Machine-learning estimates, not calculations

Calculations on a pair made of a Lu-for-Al substitution and a Ti-for-Al substitution in corundum (aluminum oxide) with estimated DFT-HSE06 yield a binding energy (positive if they attract) (Lu_Al(0) + Ti_Al(-1) → Lu_Al–Ti_Al(-1)) of 0.34 eV.

Calculations on a pair made of a Sb-for-C substitution and a Si antisite on the C site in 4H-silicon carbide with ML-predicted DFT-HSE06 yield a binding energy (positive if they attract) (between neutral defects) of -0.12 eV.

With ML-estimated DFT-HSE06, we obtain for a pair made of a S-for-O substitution and Ni at an interstitial site in bixbyite indium(III) oxide [Ia-3, #206] a binding energy (positive if they attract) (Fermi level at mid-gap) of -0.23 eV.

Calculations on a pair made of a Si-for-Hf substitution and a Te-for-O substitution in monoclinic hafnia [P2_1/c, #14] with ML-DFT-HSE06 yield a binding energy (positive if they attract) (Si_Hf(-2) + Te_O(0) → Si_Hf–Te_O(-2)) of 1.64 eV.

With estimated DFT-HSE06, we obtain for a pair made of C at an interstitial site and Cr at an interstitial site in silicon (Si) a binding energy (positive if they attract) (C_i(0) + Cr_i(+1) → C_i–Cr_i(+1)) of 1.31 eV.

With ML-DFT-HSE06, we obtain for a pair made of a Sc-for-Al substitution and C at an interstitial site in aluminum nitride (AlN) a binding energy (positive if they attract) (Fermi level at the conduction band's bottom) of 0.88 eV.

Calculations on Ag on Ti's site next to interstitial vanadium (V, which isn't a vacancy) in rutile TiO2 [P42/mnm] with surrogate DFT-HSE06 yield a binding energy (positive if they attract) (between neutral defects) of 5.83 eV.

Calculations on Sn on Si's site next to interstitial N in alpha-quartz SiO2 [P3221] with ML-predicted DFT-HSE06 yield a binding energy (positive if they attract) (Sn_Si(0) + N_i(-1) → Sn_Si–N_i(-1)) of 0.67 eV.